Values estimated by a neural network for known or invented materials (not calculations)

crystal; theory; remark; result
amorphous Ga0.5Ba0.5O0.76N0.33 in contact with GaN; ML-r2SCAN with hybrid band edges; "a learned potential made the glass; this method failed a lab check"; conduction band discontinuity (Ga0.5Ba0.5O0.76N0.33 minus GaN) 0.52 eV
amorphous Al0.7Ti0.3O1.5 in contact with GaN; ML-r2SCAN with hybrid band edges; "a learned potential made the glass; this method failed a lab check"; conduction band discontinuity (Al0.7Ti0.3O1.5 minus GaN) 1.66 eV
amorphous Ta0.8Si0.2O0.64N0.64 in contact with InP; ML-r2SCAN with hybrid band edges; "a learned potential made the glass; this method failed a lab check"; conduction band discontinuity (Ta0.8Si0.2O0.64N0.64 minus InP) 1.34 eV
amorphous La0.7Al0.3O1.5 in contact with InGaAs2; ML-r2SCAN with hybrid band edges; "a learned potential made the glass; this method failed a lab check"; conduction band discontinuity (La0.7Al0.3O1.5 minus InGaAs2) 2.94 eV
amorphous Nd0.9Ti0.1O1.55 in contact with GaP; ML-r2SCAN with hybrid band edges; "a learned potential made the glass; this method failed a lab check; 4f levels left out"; conduction band discontinuity (Nd0.9Ti0.1O1.55 minus GaP) 1.28 eV
amorphous Zr0.8Si0.2O2 in contact with InAlAs2; ML-r2SCAN with hybrid band edges; "a learned potential made the glass; this method failed a lab check"; conduction band discontinuity (Zr0.8Si0.2O2 minus InAlAs2) 1.57 eV
amorphous Lu0.8Mg0.2O1.2N0.13 in contact with GaN; ML-r2SCAN with hybrid band edges; "a learned potential made the glass; this method failed a lab check"; conduction band discontinuity (Lu0.8Mg0.2O1.2N0.13 minus GaN) 1.17 eV
amorphous Si0.6Ba0.4O0.97N0.42 on InGaSb2; ML-r2SCAN with hybrid band edges; "a learned potential made the glass; this method failed a lab check"; conduction band discontinuity (Si0.6Ba0.4O0.97N0.42 minus InGaSb2) 2.99 eV
amorphous Si0.8Ca0.2O1.8 in contact with GaN; ML-r2SCAN with hybrid band edges; "a learned potential made the glass; this method failed a lab check"; conduction band discontinuity (Si0.8Ca0.2O1.8 minus GaN) 3.57 eV
amorphous Sn0.6Si0.4O2 on GaN; ML-r2SCAN with hybrid band edges; "a learned potential made the glass; this method failed a lab check"; conduction band discontinuity (Sn0.6Si0.4O2 minus GaN) -0.09 eV
amorphous TiS1.22N0.52 in contact with GaN; ML-r2SCAN with hybrid band edges; "a learned potential made the glass; this method failed a lab check"; conduction band discontinuity (Ti1S1.22N0.52 minus GaN) 0.34 eV
amorphous Ga0.6Ta0.4O1.9 in contact with GaN; ML-r2SCAN with hybrid band edges; "a learned potential made the glass; this method failed a lab check"; conduction band discontinuity (Ga0.6Ta0.4O1.9 minus GaN) 1.47 eV
amorphous Si0.6Ho0.4O1.8 on monolayer MoS2; ML-r2SCAN with hybrid band edges; "a learned potential made the glass; this method failed a lab check; 4f levels left out"; conduction band discontinuity (Si0.6Ho0.4O1.8 minus MoS2) 2.86 eV
amorphous Al0.8Be0.2O1.4 in contact with 4H-SiC; ML-r2SCAN with hybrid band edges; "a learned potential made the glass; this method failed a lab check"; conduction band discontinuity (Al0.8Be0.2O1.4 minus 4H-SiC) 1.12 eV
amorphous Si0.7Ca0.3O1.7 in contact with 4H-SiC; ML-r2SCAN with hybrid band edges; "a learned potential made the glass; this method failed a lab check"; conduction band discontinuity (Si0.7Ca0.3O1.7 minus 4H-SiC) 2.27 eV
amorphous Ta0.8Ti0.2O2.06N0.23 in contact with 4H-SiC; ML-r2SCAN with hybrid band edges; "a learned potential made the glass; this method failed a lab check"; conduction band discontinuity (Ta0.8Ti0.2O2.06N0.23 minus 4H-SiC) -0.02 eV
amorphous Ge0.6Hf0.4O2 in contact with 4H-SiC; ML-r2SCAN with hybrid band edges; "a learned potential made the glass; this method failed a lab check"; conduction band discontinuity (Ge0.6Hf0.4O2 minus 4H-SiC) 0.46 eV
amorphous La0.5Ho0.5O0.91N0.39 in contact with GaN; ML-r2SCAN with hybrid band edges; "a learned potential made the glass; this method failed a lab check; 4f levels left out"; conduction band discontinuity (La0.5Ho0.5O0.91N0.39 minus GaN) 0.75 eV
amorphous Be0.6Zr0.4O1.4 in contact with GaN; ML-r2SCAN with hybrid band edges; "a learned potential made the glass; this method failed a lab check"; conduction band discontinuity (Be0.6Zr0.4O1.4 minus GaN) 1.92 eV
amorphous Ba0.7Al0.3O0.84N0.21 in contact with 1L-WSe2; ML-r2SCAN with hybrid band edges; "a learned potential made the glass; this method failed a lab check"; conduction band discontinuity (Ba0.7Al0.3O0.84N0.21 minus WSe2) 1.88 eV
amorphous Ti0.7Ta0.3O1.56N0.39 in contact with 4H-SiC; ML-r2SCAN with hybrid band edges; "a learned potential made the glass; this method failed a lab check"; conduction band discontinuity (Ti0.7Ta0.3O1.56N0.39 minus 4H-SiC) -0.61 eV
amorphous Al0.7Si0.3O1.2N0.3 in contact with 1L-WSe2; ML-r2SCAN with hybrid band edges; "a learned potential made the glass; this method failed a lab check"; conduction band discontinuity (Al0.7Si0.3O1.2N0.3 minus WSe2) 1.40 eV
amorphous TiZrO4 in contact with InGaSb2; ML-r2SCAN with hybrid band edges; "a learned potential made the glass; this method failed a lab check"; conduction band discontinuity (TiZrO4 minus InGaSb2) 1.77 eV
amorphous Ta0.6Ti0.4O1.97N0.22 on GaN; ML-r2SCAN with hybrid band edges; "a learned potential made the glass; this method failed a lab check"; conduction band discontinuity (Ta0.6Ti0.4O1.97N0.22 minus GaN) 0.76 eV
amorphous Mg2Y2O5 in contact with 1L-WSe2; ML-r2SCAN with hybrid band edges; "a learned potential made the glass; this method failed a lab check"; conduction band discontinuity (Mg2Y2O5 minus WSe2) 2.59 eV
amorphous Mg0.7La0.3O1.15 in contact with GaN; ML-r2SCAN with hybrid band edges; "a learned potential made the glass; this method failed a lab check"; conduction band discontinuity (Mg0.7La0.3O1.15 minus GaN) 1.32 eV
amorphous Dy0.8Ta0.2O1.7 in contact with InGaP2; ML-r2SCAN with hybrid band edges; "a learned potential made the glass; this method failed a lab check; 4f levels left out"; conduction band discontinuity (Dy0.8Ta0.2O1.7 minus InGaP2) 1.80 eV
amorphous Hf0.9La0.1O1.67N0.19 in contact with 4H-SiC; ML-r2SCAN with hybrid band edges; "a learned potential made the glass; this method failed a lab check"; conduction band discontinuity (Hf0.9La0.1O1.67N0.19 minus 4H-SiC) 0.59 eV
amorphous Sm0.6Ga0.4O1.5 in contact with InP; ML-r2SCAN with hybrid band edges; "a learned potential made the glass; this method failed a lab check; 4f levels left out"; conduction band discontinuity (Sm0.6Ga0.4O1.5 minus InP) 1.87 eV
amorphous MgSiO3 on GaN; ML-r2SCAN with hybrid band edges; "a learned potential made the glass; this method failed a lab check"; conduction band discontinuity (MgSiO3 minus GaN) 3.03 eV
amorphous Ba0.8Zn0.2O1 on 3C-SiC; ML-r2SCAN with hybrid band edges; "a learned potential made the glass; this method failed a lab check"; conduction band discontinuity (Ba0.8Zn0.2O1 minus 3C-SiC) 1.52 eV
amorphous Dy0.6Y0.4O1.8 in contact with Si; ML-r2SCAN with hybrid band edges; "a learned potential made the glass; this method failed a lab check; 4f levels left out"; conduction band discontinuity (Dy0.6Y0.4O1.8 minus Si) 1.61 eV